Within ML-r²SCAN, Ca3Al6IrRu2 (P63/mcm) (remark: without LO-TO splitting) is found to have a highest Γ-point phonon frequency of 397 cm^-1.
Within ML-r²SCAN+U, FePO4·H2O (C2/c) (remark: without LO-TO splitting) is found to have a highest Γ-point phonon frequency of 3115 cm^-1.
Sr2Ca2AgSb3O12 (P-1) was studied in ML-r²SCAN (remark: without LO-TO splitting), where its highest Γ-point phonon frequency equals 724 cm^-1.
IrGe (P6/mmm) was studied in ML-r²SCAN (remark: without LO-TO splitting), where its highest Γ-point phonon frequency equals 268 cm^-1.
Within ML-r²SCAN+rVV10, Sr2Ga2Se2S3 (P-3m1) (remark: without LO-TO splitting) is found to have a highest Γ-point phonon frequency of 431 cm^-1.
Within ML-r²SCAN, RaYAgSe3 (Cmcm) (remark: without LO-TO splitting) is found to have a highest Γ-point phonon frequency of 187 cm^-1.
Within ML-r²SCAN, CaAs2O8 (R-3) (remark: without LO-TO splitting) is found to have a highest Γ-point phonon frequency of 1066 cm^-1.
Ba3Nb2VO9 (P63mc) was studied in ML-r²SCAN+rVV10 (remark: without LO-TO splitting), where its highest Γ-point phonon frequency equals 776 cm^-1.